1. film of ScPtSb(110) [F-43m] on BaZnF4(110) [Cmc2_1]: ML-r2SCAN+rVV10 with HSE06 band edges valence band discontinuity ΔE_v (positive if higher in ScPtSb) 5.46 eV
2. film of HfSe3(10-1) [P2_1/m] on PbTiO3(100) [P4mm]: ML-r2SCAN+rVV10 with HSE06 band edges valence band discontinuity ΔE_v (positive if higher in HfSe3) 1.57 eV